Estimates, from a fitted model

For each compound: ML-estimated band gap [electron-volts]; ML-estimated shear modulus G [gigapascals]; ML-estimated mean atomic volume [Å³ per atom]; ML-estimated thermal conductivity k [W/mK]
Fm-3m Cd0.55Ca0.45O: 3.2 61 13.32 5.5
Ta2CoP0.04N0.06O5.85: 3.1 90 11.40 3.12
Dy2 Fe2 Ga2 O9: 2.3 74 11.73 5.2
Ca4 Cs2 Ge8 O21: 4.7 40 14.58 2.09
P4 Pd1 Si4: 1.6 60 17.83 8.4
Al1 K1 O6 Te1: 3.9 46 13.65 3.56
Cl3 Cs1 Te1: 2.3 7.0 33.8 0.453
Ce1 In3 O6: 2.6 59 13.56 4.26
Ba0.5Sr0.5HBr: 4.4 19 23.8 1.19
KHo2Au3S5: 2.3 19 23.4 1.18
Ru1.6Ge0.4O3: 0.9 80 10.40 6.4
Cs1 H4 In1: 4.8 4.9 21.0 1.56
Mg0.62Cd0.38Se: 3.1 16 26.6 2.68
Zn0.88Mg0.12Se: 2.8 26 23.1 4.88
ZnIn2SiAs4: 1.1 35 24.4 5.3
Rb4PbBr0.18I5.82: 3.2 5.6 46.0 0.362